crystal; symmetry; method; remark; result
Rb2IrZn3Sn4; P-4m2; ML-r²SCAN; -; electronic DOS g(E_F) 0.453 per eV per atom
Co3Zn7; C2/m; ML-r²SCAN; -; λ × ρ_0 16.2 ×10⁻¹⁶ Ω m²
RbCuS; Cmcm; ML-r2SCAN+rVV10 shifted to the HSE06 gap; -; photon energy hν at the 1 per micron onset of direct absorption 2.89 eV
NdTi3Bi6BO18; P21; ML-r2SCAN+rVV10; 4f moments left out; net magnetization 0.000 μB/atom
Er4PdGa12; Im-3m; ML-r²SCAN; -; interband contribution to ε_2 at 5 eV 7.78
NaSi2N3; Cmc21; ML-r2SCAN shifted to the HSE06 gap; -; photon energy hν at the 10 per micron onset of direct absorption 6.99 eV
Al3AsSe3; Cm; ML-r2SCAN+rVV10 and r2SCAN; -; electron polaron stabilization energy 24 meV
RbMg2Cr4Cu3S11; R-3m; ML-r²SCAN; -; Curie-Weiss temperature θ_CW 189 K